Estimates, from a fitted model

Columns: ML-estimated thermal conductivity κ [W/(cm K)]; ML-estimated polycrystalline Young's modulus [GPa]; ML-estimated hardness [gigapascals]; ML-estimated formation enthalpy [eV/atom]; ML-estimated average atomic volume [Å³ per atom]
ErZn2Sb2, 0.076, 69, 2.65, -0.50, 24.7
Ca₂Ga₂MgO₆, 0.0433, 140, 8.2, -2.82, 12.64
LaCo4S12, 0.0413, 140, 6.8, -0.71, 16.67
Ag₁₃Ba₄InO₁₂, 0.0068, 54, 2.39, -1.08, 17.42
Cu₂ZnSn₀.₉₅Ge₀.₀₅Se₄, 0.0345, 67, 2.47, -0.49, 22.9
Ca₀.₅Ba₀.₅F₂, 0.0333, 78, 1.49, -4.23, 16.40
Br₇MnRb₅, 0.0077, 18, 0.305, -1.88, 36.9
Zr₀.₅Ti₀.₅CoSb, 0.117, 190, 7.4, -0.71, 17.84